Compound & Functional & Conduction band lineup (CaI$_{2}$ measured from SiO$_{2}$) [eV] \\
\hline
film of P$\bar{3}$m1 CaI$_{2}$ (0001) on I$\bar{4}$2d SiO$_{2}$ (001) & ML-r2SCAN+rVV10 with HSE06 band edges & -0.45 \\